# Values estimated by a neural network for possibly hypothetical materials (not calculations)

crystal  space group  case  functional  work function Φ [eV]
HfIrCu  Cmcm, No. 63  (010) face  ML-r²SCAN  4.49